These calculated values have been blurred a little, so none is exact.

For the migration energy barrier E_m parallel to the (0 0 1) plane for Fe_i migration in wurtzite zinc oxide (P63mc, No. 186, 2+ charge state, unpaired electrons: 4), the approximate hybrid DFT (HSE06) value is about 0.61 eV.
For a system consisting of MgO (100) [Fm-3m] with a RuSe2 (100) [Pa-3] overlayer, the approximate r2SCAN+rVV10 with HSE06 band edges conduction band offset of RuSe2 with respect to MgO is about -4.62 eV.
Result for migration of the Ni_W–V_W pair in bcc tungsten (Im-3m, No. 229), approximate DFT (r2SCAN) level, vacancy–solute binding energy (positive values indicate attraction): 0.23 eV.
Evaluating the migration energy barrier E_m parallel to the (0 0 1) plane for Be_i migration in rhombohedral lithium tantalate (R3c, No. 161, 2+ charge state) with approximate hybrid DFT (HSE06) gives about 1.15 eV.
Q: What is the approximate DFT (r2SCAN) upper bound on the 3D migration barrier for In_i migration in hexagonal lanthanum oxide (P-3m1, No. 164, 3+ charge state) (remark: The lowest form's or the saddle's largest moves, in the smaller cell and then in HSE06, add up to over 0.8 Å, so HSE06's value is less sure)? A: 2.44 eV.
Q: What is the approximate DFT (r2SCAN) pairing energy for (Al_La-Sr_La)[0] from Al_La[+1] + Sr_La[−1] (energy cost of separating the pair) for aluminum on the lanthanum site neighboring strontium on the lanthanum site (Al_La–Sr_La) in hexagonal lanthanum oxide? A: about -0.04 eV.
The approximate hybrid DFT (HSE06) result for the pairing energy for neutral defects (energy cost of separating the pair) of substitutional silicon neighboring a monovacancy (Si_Ge–V_Ge) in diamond-cubic germanium is -0.18 eV.
